At the ML-r2SCAN with HSE06's shift level, a-AlYZrO<sub>x</sub>N<sub>y</sub> (Al:Y:Zr = 51:35:14, O:N = 50:50) (remark: a learned potential made the glass; this method failed a lab check) shows a predicted optical band gap (Tauc) of 3.64 eV.
According to ML-r2SCAN with HSE06's shift, a-Ti<sub>0.68</sub>Hf<sub>0.32</sub>O<sub>2</sub> (remark: a learned potential made the glass; this method failed a lab check) has a predicted optical band gap (Tauc) of 4.11 eV.
According to ML-r2SCAN with HSE06's shift, amorphous Ge19Se54In27 (remark: a learned potential made the glass; this method failed a lab check) has a predicted optical band gap (Tauc) of 1.17 eV.
At the ML-r2SCAN with HSE06's shift level, a-Ge<sub>0.82</sub>Zr<sub>0.1</sub>Pb<sub>0.08</sub>O<sub>1.92</sub> (remark: a learned potential made the glass; this method failed a lab check) shows a predicted optical band gap (Tauc) of 4.76 eV.
At the ML-r2SCAN with HSE06's shift level, a-Al<sub>0.22</sub>Te<sub>0.78</sub> (remark: a learned potential made the glass; this method failed a lab check) shows a predicted optical band gap (Tauc) of 0.80 eV.
At the ML-r2SCAN with HSE06's shift level, amorphous Sb21Ge6Se73 (remark: a learned potential made the glass; this method failed a lab check) shows a predicted optical band gap (Tauc) of 1.34 eV.
According to ML-r2SCAN with HSE06's shift, amorphous As27Se66S7 (remark: a learned potential made the glass; this method failed a lab check) has a predicted optical band gap (Tauc) of 1.56 eV.
At the ML-r2SCAN with HSE06's shift level, a-Zr<sub>0.42</sub>La<sub>0.39</sub>Nb<sub>0.19</sub>O<sub>1.9</sub> (remark: a learned potential made the glass; this method failed a lab check) shows a predicted optical band gap (Tauc) of 4.69 eV.
At the ML-r2SCAN with HSE06's shift level, a-Ta<sub>0.66</sub>Hf<sub>0.18</sub>Sc<sub>0.16</sub>O<sub>2.25</sub> (remark: a learned potential made the glass; this method failed a lab check) shows a predicted optical band gap (Tauc) of 4.77 eV.
At the ML-r2SCAN with HSE06's shift level, a-Ca<sub>0.32</sub>Al<sub>0.28</sub>Hf<sub>0.25</sub>Nb<sub>0.15</sub>O<sub>1.615</sub> (remark: a learned potential made the glass; this method failed a lab check) shows a predicted optical band gap (Tauc) of 4.75 eV.
At the ML-r2SCAN with HSE06's shift level, amorphous Ge29S64Te7 (remark: a learned potential made the glass; this method failed a lab check) shows a predicted optical band gap (Tauc) of 2.01 eV.
At the ML-r2SCAN with HSE06's shift level, a-Lu<sub>0.47</sub>La<sub>0.31</sub>Ga<sub>0.22</sub>O<sub>1.5</sub> (remark: a learned potential made the glass; this method failed a lab check) shows a predicted optical band gap (Tauc) of 4.86 eV.